Machine-learning estimates, not calculations

At the ML-predicted DFT-HSE06 level, C on B's site next to Fe on B's site in h-BN in P63/mmc shows a complex binding energy for C_{B}^{+} + Fe_{B}^{-} -> (C_{B}-Fe_{B})^{0} (positive = bound) of 1.71 eV.

According to surrogate DFT-HSE06, Lu on Hf's site next to interstitial N in monoclinic HfO2 in P21/c (remark: shallow levels aren't counted) has a (2+/+) level relative to the valence band maximum of 1.25 eV.

According to estimated DFT-HSE06, the N–N complex (N_{O}–N_{O}) in bixbyite Y2O3 has a complex binding energy for N_{O}^{0} + N_{O}^{2+} -> (N_{O}-N_{O})^{2+} (positive = bound) of 2.8 eV.

According to surrogate DFT-HSE06, interstitial W (W_{i}) diffusion in θ-Al2O3 in C2/m, no. 12 (+1 charge state) has a migration barrier of 0.84 eV.

At the ML-DFT-HSE06 level, the O–Fe complex (O_{i}–Fe_{i}) in alpha-quartz SiO2 in P3221, no. 154 (remark: shallow levels aren't counted) shows an acceptor ionization energy (0/-) of 4.67 eV.

At the surrogate DFT-HSE06 level, the F–As complex (F_{i}–As_{O}) in monoclinic ZrO2 shows a complex binding energy for As_{O}^{5+} + F_{i}^{0} -> (As_{O}-F_{i})^{5+} (positive = bound) of 1.65 eV.

At the estimated DFT-HSE06 level, the Co–N complex (Co_{i}–N_{O}) in monoclinic Ga2O3 (remark: shallow levels aren't counted) shows a (+/0) level relative to the valence band maximum of 3.18 eV.

At the surrogate DFT-r2SCAN level, interstitial Mo (Mo_{i}) diffusion in rutile SnO2 in P42/mnm, no. 136 (+2 charge state) shows a migration barrier of 1.29 eV.